# Properties predicted by machine learning for possibly hypothetical materials (not first-principles results)

We ran ML-r2SCAN+rVV10 on As$_2$Rb$_2$Sn (010) (space group Ibam) and found that its ionization potential is 2.93 eV.